Machine-learning estimates, not calculations

compound	symmetry	system	theory	remark	result
monoclinic ZrO2	-	Sn on the Zr site paired with substitutional Zn on the Zr sublattice	estimated HSE06	-	fixed-charge binding energy (q = -4) -0.31 eV
antiferrodistortive SrTiO3	-	niobium atom occupying a strontium site paired with silicon at a strontium site	surrogate HSE06	-	binding energy evaluated at the conduction band's bottom 0.23 eV
Ga2O3	C2/m	N atom at an interstitial site in the -3 charge state, β-phase	ML-predicted HSE06	-	energy barrier for diffusion (excluding formation) 1.48 eV
ZnSe	-	diffusing Hf interstitials with charge +1, zinc-blende	surrogate HSE06	-	migration barrier 1.5 eV
BN	F-43m	single Li interstitial immediately neighbouring one Ga atom in place of a host B atom	ML-HSE06	-	reaction energy gain for Ga_B(0) + Li_i(0) → Ga_B–Li_i(0) 1.31 eV
zinc-blende GaAs	-	Cu interstitial beside Y substituting for Ga	ML-predicted HSE06	shallow levels aren't counted	+1/-1 thermodynamic level (from VBM) 1.33 eV
Sc2O3	-	Ta in interstitial configuration with charge +5, bixbyite	ML-predicted r2SCAN	-	migration barrier 2.34 eV
α-quartz SiO2	-	Zn_Si substitution next to interstitial O	ML-predicted HSE06	-	complex binding energy for total charge +1 2.3 eV